Compound & Space group & System & Theory & Remark & Result \\
\hline
Ba$_4$ThCu$_2$Sn$_3$S$_{10}$ & P$\bar{3}$ & antisite sulfur on the barium sublattice (SBa) & ML-HSE06 & further charges may be stable & ε(+1/0) − E$_v$ 0.27 eV \\
amorphous silicon sodium oxide (Si$_{0.96}$Na$_{0.04}$O$_{1.94}$) & - & - & ML-r²SCAN+rVV10 & a learned potential made the glass & formation energy per atom (E$_{form}$) -2.96 eV/atom \\